Neural-network predictions for materials that may not exist.

ML-r2SCAN with HSE06's shift run on amorphous Ga57Te24K19 (remark: a learned potential made the glass; this method failed a lab check) finished: predicted optical band gap Eg from the Tauc plot = 1.0 eV
ML-r2SCAN with HSE06's shift run on amorphous SiO2-Al2O3-Nb2O5-Lu2O3 (13.5 mol% Al2O3, 11.5 mol% Nb2O5 and 3.2 mol% Lu2O3, balance SiO2) (remark: a learned potential made the glass; this method failed a lab check) finished: predicted optical band gap Eg from the Tauc plot = 4.7 eV
ML-r2SCAN with HSE06's shift run on amorphous S47Te30Ta14Al9 (remark: a learned potential made the glass; this method failed a lab check) finished: predicted optical band gap Eg from the Tauc plot = 1.1 eV
ML-r2SCAN with HSE06's shift run on amorphous Ta2O5/SiO2-doped HfO2 (11.7 mol% Ta2O5 and 6.7 mol% SiO2) (remark: a learned potential made the glass; this method failed a lab check) finished: predicted optical band gap Eg from the Tauc plot = 5.0 eV
ML-r2SCAN with HSE06's shift run on amorphous Se67Ge33 (remark: a learned potential made the glass; this method failed a lab check) finished: predicted optical band gap Eg from the Tauc plot = 1.5 eV
ML-r2SCAN with HSE06's shift run on amorphous Y2O3-doped SrO (22 mol% Y2O3) (remark: a learned potential made the glass; this method failed a lab check) finished: predicted optical band gap Eg from the Tauc plot = 4.2 eV
ML-r2SCAN with HSE06's shift run on amorphous Ge54Te33Se13 (remark: a learned potential made the glass; this method failed a lab check) finished: predicted optical band gap Eg from the Tauc plot = 0.4 eV
ML-r2SCAN with HSE06's shift run on amorphous Y2O3-ZrO2-Lu2O3-TiO2 (37.3 mol% ZrO2, 13.4 mol% TiO2 and 8.2 mol% Lu2O3, balance Y2O3) (remark: a learned potential made the glass; this method failed a lab check) finished: predicted optical band gap Eg from the Tauc plot = 4.6 eV
ML-r2SCAN with HSE06's shift run on amorphous Si0.89Al0.11OxNy (N/(N+O) = 0.75) (remark: a learned potential made the glass; this method failed a lab check) finished: predicted optical band gap Eg from the Tauc plot = 4.8 eV
ML-r2SCAN with HSE06's shift run on amorphous Bi2O3-ZnO (42.5 mol% ZnO, balance Bi2O3) (remark: a learned potential made the glass; this method failed a lab check) finished: predicted optical band gap Eg from the Tauc plot = 3.0 eV
ML-r2SCAN with HSE06's shift run on amorphous Si75Sr17B8 oxynitride with 60% N (remark: a learned potential made the glass; this method failed a lab check) finished: predicted optical band gap Eg from the Tauc plot = 4.8 eV
ML-r2SCAN with HSE06's shift run on amorphous La2O3-HfO2 (48.5 mol% HfO2, balance La2O3) (remark: a learned potential made the glass; this method failed a lab check) finished: predicted optical band gap Eg from the Tauc plot = 5.2 eV
ML-r2SCAN with HSE06's shift run on amorphous Hf40Lu33Zr27 oxide (remark: a learned potential made the glass; this method failed a lab check) finished: predicted optical band gap Eg from the Tauc plot = 5.3 eV
ML-r2SCAN with HSE06's shift run on amorphous Al44Zr30Sr18Si8 oxide (remark: a learned potential made the glass; this method failed a lab check) finished: predicted optical band gap Eg from the Tauc plot = 5.6 eV
ML-r2SCAN with HSE06's shift run on amorphous Ge87C13 oxide (remark: a learned potential made the glass; this method failed a lab check) finished: predicted optical band gap Eg from the Tauc plot = 5.1 eV
ML-r2SCAN with HSE06's shift run on amorphous As30Te45Se25 (remark: a learned potential made the glass; this method failed a lab check) finished: predicted optical band gap Eg from the Tauc plot = 0.9 eV